Estimates, from a fitted model

Table. ML-estimated band gap [eV].
BiInBr6 (P-1): 2.6
Tl0.97Cs0.03GaTe2: 1.0
BaCo0.02Zn0.98SiO4: 5.0
Cr2Sr2O5: 1.9
CeS1.6O0.4: 1.9
Pd3Zn4Mg5Se3O24: 2.5
Mg0.2Zn0.8I2: 4.2
Cr1.85P0.15O3: 2.9